These calculated values have been blurred a little, so none is exact

compound	symmetry	case	theory	energy lowering upon pairing, N_C(+1) + P_C(+1) → N_C–P_C(+2) [eV]
4H-SiC	P63mc	first-neighbour pair formed by a single P atom replacing C and substitutional N on the C site	approximate HSE06	-0.74